Estimated by a model fitted to DFT

{"compound": "θ-Al2O3", "system": "complex of antimony substituting for aluminum and interstitial chromium", "method": "ML-predicted HSE06", "binding energy (positive if they attract) (Sb_Al(-1) + Cr_i(0) → Sb_Al–Cr_i(-1)) [eV]": 1.31}
{"compound": "monoclinic HfO2", "system": "complex of Nb replacing a Hf atom and substitutional Si on the O sublattice", "method": "surrogate HSE06", "binding energy (positive if they attract) (Nb_Hf(-1) + Si_O(-2) → Nb_Hf–Si_O(-3)) [eV]": 0.2}